Rough figures, taken from calculations and perturbed at random

{"compound": "polar orthorhombic HfO2", "system": "sodium hopping between interstitial positions, singly positive", "method": "approximate DFT (r2SCAN)", "remark": "2 of the search's elastic bands or relaxations gave no result, which could hide a lower path", "migration barrier Em in the [0 0 1] direction [eV]": 2.41}